Machine-learning estimates, not calculations

With ML-estimated hybrid DFT (HSE06), we obtain for the complex formed by a substitutional vanadium impurity and a substitutional O impurity in C in No. 227 (remark: shallow levels aren't counted) a transition level below conduction band (-1/-2) of 0.58 eV.

Calculations on the complex formed by substitutional W on the In site and substitutional Ti on the Zn site in indium gallium zinc oxide InGaZnO4 in No. 10 (compositionally ordered alloy) with ML-hybrid DFT (HSE06) (remark: shallow levels aren't counted) yield a transition level below conduction band (+3/+2) of 0.07 eV.